# Learned estimates of DFT results for possibly hypothetical materials (not first-principles results)

| formula | space group | method | remark | result |
|---|---|---|---|---|
| bilayer LiC2S2O6F6 | - | ML-r2SCAN+rVV10 | this method failed a lab check | interlayer separation energy 0.135 J/m^2 |
| SrH₆C₂O₆ | R3m | ML-r2SCAN+U+rVV10 | without LO-TO splitting | highest Γ-point phonon frequency 3464 cm^-1 |
| bilayer InAlS3 | - | ML-r2SCAN+rVV10 | this method failed a lab check | interlayer separation energy 0.263 J/m^2 |
| Y₂TiCu₄S₇ | P1 | ML-r2SCAN+rVV10 | - | isotope-pure κ_ph at T = 300 K, averaged over directions (BTE, r2SCAN) 1.09 W/(m K) |